Values estimated by a neural network for known or invented materials.

Calculations on the (1 0 0) facet of ZnBa2Ge2Se3P6 (I-42m, no. 121) with ML-r²SCAN yield a surface energy γ of 0.46 J/m².

Calculations on the (2 1 0) facet of Pd2AuGe (Pnma, no. 62) with ML-RPBE yield a H adsorption energy (RPBE) of -0.11 eV.

With ML-r2SCAN+rVV10, we obtain for C14H16F5N3O (P-1, no. 2) a G of 5.7 GPa.

With ML-r²SCAN, we obtain for the (0001) facet of Li2MnRh3O8 (P6_3/mmc, no. 194) an electron work function of 4.38 eV.

Calculations on amorphous Nb2O5-TiO2-SiO2-SnO2 (molar ratio 24.2:36:31.1:8.7) with ML-r2SCAN+rVV10 (remark: a learned potential made the glass) yield a modulus of elasticity in tension of 77 GPa.

With ML-GGA-PBEsol, we obtain for the (10-10) surface of Al2C (P63mc) an electron work function of 3.67 eV.

With ML-r2SCAN+U, we obtain for the (1 0 -1) facet of Gd2CuFeO6 (P2_1/c, no. 14) (from the bulk band edges) an ionisation energy of 5.84 eV.

Calculations on the (1 0 0) facet of BaLa2Se4 (Cmcm, no. 63) (from the bulk band edges) with ML-HSE yield an ionisation energy of 5.57 eV.

Calculations on Sr2GeAs4 (I-42d) with ML-HSE yield a high-frequency dielectric constant of 10.5.

Calculations on KZn4AuSi4F30 (Ima2, no. 46) with ML-r²SCAN yield an optical dielectric constant calculated with r2SCAN of 2.29.

Calculations on amorphous Cu70B12Zn11Al7 oxide with ML-r2SCAN with HSE06's shift (remark: a learned potential made the glass; this method failed a lab check) yield a predicted optical band gap Eg from the Tauc plot of 3.31 eV.

Calculations on the (1 0 0) facet of Sc3P (Pnma, no. 62) with ML-r²SCAN yield a surface energy γ of 1.46 J/m².

Calculations on a pair of Tb_S and S_Tb antisite defects in TbCu3S3 (R-3, no. 148) (charge: 0) with ML-r2SCAN+rVV10 yield a swap energy ΔE_swap for two nearby atoms of 7.64 eV.

Calculations on the (11-21) facet of ZrNiAl-type ErAgSn with ML-RPBE yield a H adsorption energy (RPBE) of -0.61 eV.

Calculations on Na3AmSc2CdO2 (P2, no. 3) with ML-r2SCAN+rVV10 yield a bulk modulus B of 35.0 GPa.

With ML-HSE06+SOC, we obtain for the interface of AlGaAs (93.75% Al) with MgSe, strained to AlAs0.375Sb0.625 (001) (remark: this method failed a lab check) a ΔEc (second layer relative to the first layer) of 0.27 eV.

With ML-r²SCAN, we obtain for Ni9Be2Ge2As2 (Fmm2, no. 42) a G of 57 GPa.

Calculations on La7Pd17As12 (C2/m, no. 12) with ML-r²SCAN yield a G of 39.9 GPa.

Calculations on the (0 0 1) facet of CrSbO3 (Pnma, no. 62) (from the bulk band edges) with ML-r2SCAN+U yield an ionisation energy of 4.89 eV.

Calculations on SnSb3Te4AsPb3 (P2_1/c, no. 14) (at 300 K) with ML-r2SCAN+rVV10 yield a κL (isotopically pure) of 0.91 W/(m K).

Calculations on cubic ScN (100) covered by orthorhombic NiB (110) with ML-r2SCAN+rVV10 (remark: this method failed a lab check) yield an interface separation energy of 2.16 J/m².

With ML-HSE, we obtain for Mg3H5F (P2/m, no. 10) a predicted band gap of 4.87 eV.

Calculations on Pd3Se8 (P4/mmm, no. 123) with ML-OFR2 yield a formation energy per atom of -0.16 eV per atom.

With ML-r2SCANh, we obtain for Ca23HfW7PoO48 (P-1, no. 2) a predicted band gap of 2.60 eV.

Calculations on Hg on Se's site in Mg2Hg3Se5 (I-4m2) with ML-r2SCAN+rVV10 with HSE06 band edges (remark: further charges may be stable) yield a (+1/0) defect level above the top of the valence band of 0.97 eV.

Calculations on FeCo3Rh4F24 (R-3m, no. 166) with ML-r2SCAN+U yield an effective mass of electrons of 17.4 m₀.

With ML-r²SCAN, we obtain for a neutral Cu monovacancy (V(Cu)) in CuBe2H6 (R-3, no. 148) (Cu-rich) an E_f of 0.92 eV.

Calculations on the (001) surface of Lu2Ta4InSiSe2 (P-4m2) with ML-r²SCAN yield a surface energy γ of 0.31 J/m².

Calculations on the (3 3 1) facet of MgNbRu2 (Fm-3m, no. 225) with ML-r²SCAN yield an electron work function of 4.15 eV.

Calculations on ZnTe3 (Pnnm, no. 58) with ML-r2SCAN+rVV10 yield a formation energy per atom of -0.17 eV per atom.

Calculations on YTaMn2O6 (P3, no. 143) (temperature: 300) with ML-r²SCAN yield an isotopically pure average lattice thermal conductivity at 300 K (r2SCAN, BTE) of 3.8 W/(m K).

Calculations on the interface of In0.4375Al0.5625As0.4375P0.5625 with SiGe (53.125% Ge), strained to Si (001) with ML-HSE06+SOC (remark: this method failed a lab check) yield a ΔEc (second layer relative to the first layer) of -0.02 eV.